Neural-network predictions for known or invented materials (not calculations)

| crystal | space group | functional | elastic tensor component C44 [GPa] |
|---|---|---|---|
| Y₈Sc₂₃TcO₄₈ | P2 | ML-DFT-r2SCAN | 81.3 |